| compound | space group | method | remark | result |
|---|---|---|---|---|
| triclinic BaPuO2N | P1 | ML-r²SCAN | - | modulus of rigidity 46.7 GPa |
| orthorhombic PrTa6I14F3(110) surface | C222_1 | ML-r2SCAN+rVV10 | - | surface formation energy 0.16 J m-2 |
| a-SnO2–WO3 (75 mol% SnO2, 25 mol% WO3) | - | ML-r2SCAN+rVV10 | a learned potential made the glass | elastic modulus 97 GPa |
| hexagonal Ca6PtAs2(10-10) surface | P-62m | ML-r2SCAN+rVV10 | - | surface formation energy 0.70 J m-2 |